Estimates for ideal, clean interfaces

ML-r2SCAN+rVV10 run on Pt3Ge2(001) on cubic GeTe(111) (remark: this method failed a lab check: work of separation) finished: work of separation = 1.04 J/m²
ML-r2SCAN+rVV10 run on AgScO2(01-12) on 4H SiC(10-10) finished: work of separation = 2.32 J/m²
ML-r2SCAN+rVV10 run on Pm-3m Sr3SnO(110) on F-43m ScPdSb(110) (remark: this method failed a lab check: work of separation) finished: work of separation = 1.03 J/m²
ML-r2SCAN+rVV10 run on I4/mcm Mo2B(101) on I-4 ZnAl2Se4(100) (remark: this method failed a lab check: work of separation) finished: work of separation = 1.56 J/m²
ML-r2SCAN+rVV10 run on Pm-3m TbMg(100) on Pna21 ZnCl2(100) (remark: this method failed a lab check: work of separation) finished: work of separation = 2.15 J/m²
ML-r2SCAN+rVV10 run on F-43m BN(100) on P-3m1 HfS2(0001) finished: work of separation = 0.4 J/m²
ML-r2SCAN+rVV10 run on Fm-3m LaSe(100) on Pnma Cr3C2(101) finished: work of separation = 2.49 J/m²
ML-r2SCAN+rVV10 run on Ti4O5(001) on SiO2(001) (I-42d) (remark: this method failed a lab check: work of separation) finished: work of separation = 2.07 J/m²
ML-r2SCAN+rVV10 run on P-3m1 TiSe2(0001) on Pm-3m CoAl(111) finished: work of separation = 1.87 J/m²
ML-r2SCAN+rVV10 run on ScB12(100) on YB12(100) finished: work of separation = 5.37 J/m²
ML-r2SCAN+rVV10 run on Pm-3m ZrRh3(111) on Pm-3m ScPt3(111) finished: work of separation = 4.94 J/m²
ML-r2SCAN+rVV10 run on P63mc Ru7B3(11-20) on Pm-3m TiTc(110) finished: work of separation = 5.3 J/m²
ML-r2SCAN+rVV10 run on Cmcm TaB(010) on Ibam V6Si5(011) finished: work of separation = 4.8 J/m²
ML-r2SCAN+rVV10 run on Nb5B6(010) on AlGaN2(010) [wurtzite (10-10)] (remark: this method failed a lab check: work of separation) finished: work of separation = 3.1 J/m²
ML-r2SCAN+rVV10 run on Mg(0001)–fluorite-type PbF2(111) interface (remark: this method failed a lab check: a work of adhesion's change between two substrates) finished: work of separation = 0.75 J/m²
ML-r2SCAN+rVV10 run on Bi4Se3(0001) on TiGa3(112) finished: work of separation = 0.84 J/m²